Output of a DFT surrogate for known or invented materials:

## Zn₄PtPr₅ (space group P4/mmm, #123)
ML-r2SCAN meta-GGA results
interband contribution to ε2 at 2 eV: 19.3

## Hf₅Ge₃Si (space group P6₃/mcm, #193)
ML-r2SCAN meta-GGA results
interband contribution to ε2 at 2 eV: 20.3